Estimated by a model fitted to DFT

At the surrogate r2SCAN level, interstitial carbon diffusion in SnO2 [P42/mnm] (rutile, charge +2) shows a long-range migration barrier of 1.25 eV.
At the estimated HSE06 level, Ag on the Ga sublattice directly beside substitutional Cl on the O site in β-Ga2O3 shows a binding energy (positive if they attract) (Ag_Ga(0) + Cl_O(+1) → Ag_Ga–Cl_O(+1)) of 0.67 eV.
At the surrogate HSE06 level, a vacancy on the Ge sublattice immediately neighbouring a vacancy left by a missing Ge atom in rutile GeO2 [P42/mnm] (remark: shallow levels aren't counted) shows a -2/-3 thermodynamic level (from VBM) of 2.09 eV.
At the surrogate r2SCAN level, interstitial As atoms with charge +1 in Hf0.5Zr0.5O2 in hafnia's polar orthorhombic form, with Hf and Zr in alternate (001) planes shows a migration barrier of 1.23 eV.
At the surrogate HSE06 level, a K atom at an interstitial site beside Mg at a Si site in 4H-SiC (remark: shallow levels aren't counted) shows a (+1/0) level measured from the valence band maximum of 0.33 eV.
According to surrogate HSE06, Nb on Hf's site next to Se on O's site in monoclinic HfO2 (remark: shallow levels aren't counted) has a transition level above valence band (+5/+3) of 0.96 eV.
According to ML-predicted HSE06, As on Si's site next to Mg on Si's site in silicon has a binding energy for all-neutral constituents of 1.91 eV.
According to ML-HSE06, Sc on the Ga sublattice and Cu at a site normally held by Ga on neighbouring sites in wurtzite GaN [P63mc] (remark: shallow levels aren't counted) has a (0/-1) level measured from the valence band maximum of 0.71 eV.